Estimates from a network trained on simulations for possibly hypothetical materials (not calculations).

Ca35 Cs1 O42 S2 [C2/m, no. 12] | ML-r2SCAN | enthalpy of formation -2.93 eV atom⁻¹
Bi1 Cs1 O6 U1 [Imma, no. 74], 300 K | ML-r2SCAN | lattice thermal conductivity κ<sub>l</sub> in the absence of isotopic disorder 2.17 W m⁻¹ K⁻¹
Mg8 Rh1 Sb2 [C2/m, no. 12] | ML-r2SCAN | estimated E<sub>g</sub> 0.00 eV
Fe (110)/Y<sub>2</sub>Si<sub>2</sub>O<sub>7</sub> (111) (thortveitite type) interface | ML-r²SCAN+rVV10 with HSE06 band edges | electron Schottky barrier 2.19 eV